These calculated values have been blurred a little, so none is exact.

In the case of N_As at the AlAs/GaAs(001) interface (0.78×10¹⁴ per cm²), the bulk-to-interface segregation energy ΔE_seg (AlAs bulk reference) from approximate r2SCAN is -0.07 eV.
Modelling an interstitial O atom at the GaAs-on-Ge(001) interface (0.78×10¹⁴ per cm²) (remark: a nearly equal site gives another shift) with approximate r2SCAN, one finds that the energy change on moving the impurity from bulk germanium to the interface is -0.16 eV.
Within approximate r2SCAN, the energy change on moving the impurity from bulk germanium to the interface for the Ge/Si0.25Ge0.75(001) heterojunction with Br incorporated interstitially at the interface (0.79×10¹⁴ per cm²) (remark: the alloy is an ordered stand-in) comes to 0.0 eV.
Our approximate r2SCAN estimate of the bulk-to-interface segregation energy ΔE_seg (Si0.5Ge0.5 bulk reference) for Na as an interstitial at the interface of Si0.5Ge0.5 on Si(001) (1.69×10¹⁴ per cm²) (remark: the alloy is an ordered stand-in) is 0.0 eV.
The energy change on moving the impurity from bulk germanium to the interface obtained with approximate r2SCAN for Be in place of Ge at the interface of GaAs on Ge(001) (1.55×10¹⁴ per cm²) is -0.61 eV.
For zinc occupying Ge or Si lattice sites at the interface of germanium on (001)-oriented silicon (0.84×10¹⁴ per cm²), the energy change on moving the impurity from bulk germanium to the interface at the approximate r2SCAN level of theory is 0.15 eV.
For a system consisting of an interfacial P_Ge or P_Si defect in the Si0.5Ge0.5/Si(001) heterostructure (0.84×10¹⁴ per cm²) (remark: the alloy is an ordered stand-in), the approximate r2SCAN energy change on moving the impurity from bulk silicon to the interface is 0.1 eV.
In the approximate r2SCAN description of substitutional Al on the Ge site at the GaAs/Ge(110) interface (1.46×10¹⁴ per cm²), the energy change on moving the impurity from bulk germanium to the interface is -0.2 eV.
The approximate r2SCAN functional places the bulk-to-interface segregation energy ΔE_seg (Si0.5Ge0.5 bulk reference) for an interfacial Sn_Ge or Sn_Si defect in the Si0.5Ge0.5/Si(111) heterostructure (0.65×10¹⁴ per cm²) (remark: the alloy is an ordered stand-in) at -0.09 eV.
Evaluating the bulk-to-interface segregation energy ΔE_seg (GaAs bulk reference) for Mg in place of Al or Ga at the interface of Al0.25Ga0.75As on GaAs(001) (0.78×10¹⁴ per cm²) with approximate r2SCAN gives 0.04 eV.
For reference, the approximate r2SCAN bulk-to-interface segregation energy ΔE_seg (GaN bulk reference) for Sb_N at the In0.25Ga0.75N/GaN(0001) interface (0.71×10¹⁴ per cm²) is about -0.86 eV.
Question: For Cl as an interstitial at the interface of Ge on Si0.25Ge0.75(001) (1.59×10¹⁴ per cm²) (remark: another sort of site lies lower; the alloy is an ordered stand-in), what is the energy change on moving the impurity from bulk germanium to the interface in approximate r2SCAN? Answer: about -0.21 eV.
In this work, the bulk-to-interface segregation energy ΔE_seg (In0.5Ga0.5P bulk reference) for F as an interstitial at the interface of In0.5Ga0.5P on GaAs(001) (0.78×10¹⁴ per cm²) at the approximate r2SCAN level is -0.3 eV.
The approximate r2SCAN prediction for the energy change on moving the impurity from bulk germanium to the interface of Bi in place of Ge or Si at the interface of Ge on Si0.25Ge0.75(001) (1.59×10¹⁴ per cm²) (remark: the alloy is an ordered stand-in) is about 0.0 eV.
Estimated bulk-to-interface segregation energy ΔE_seg (Si0.5Ge0.5 bulk reference) for an interstitial Li atom at the Si0.5Ge0.5-on-Si(111) interface (1.95×10¹⁴ per cm²) (remark: the alloy is an ordered stand-in) (approximate HSE06): about 0.02 eV.
